Learned estimates of DFT results for materials that may not exist.

When Fm-3m CaO(100) on P-3m1 HfS2(0001) is calculated with ML-r2SCAN+rVV10, the shortest distance across the interface is 3.1 Å.
We ran ML-r2SCAN+rVV10 on Au(111) (Fm-3m) covered by LaCd(110) (Pm-3m), fit 3 and found that its shortest distance across the interface is 2.8 Å.
When CuRhO<sub>2</sub>(01-12) (R-3m) covered by TaO<sub>2</sub>(100) (P4<sub>2</sub>/mnm) is calculated with ML-r2SCAN+rVV10, the shortest distance across the interface is 1.9 Å.
We ran ML-r2SCAN+rVV10 on I41/amd YSi2(001) on P4/mmm K2PtCl4(111) and found that its shortest distance across the interface is 2.6 Å.
We ran ML-r2SCAN+rVV10 on Ga<sub>2</sub>O<sub>3</sub>(100) (C2/m) covered by Cu<sub>3</sub>Sn(100) (Pmmn) and found that its shortest distance across the interface is 2.3 Å.
We ran ML-r2SCAN+rVV10 on BAsO<sub>4</sub>(100) (I-4) covered by NaF(100) (Fm-3m) and found that its shortest distance across the interface is 2.5 Å.
We ran ML-r2SCAN+rVV10 on PbF<sub>2</sub>(110) (Fm-3m) covered by NdPt<sub>2</sub>(111) (Fd-3m) and found that its shortest distance across the interface is 2.3 Å.
When YGa<sub>2</sub>(0001) (P6/mmm) covered by LaAlO<sub>3</sub>(01-12) (R-3c) is calculated with ML-r2SCAN+rVV10, the shortest distance across the interface is 2.2 Å.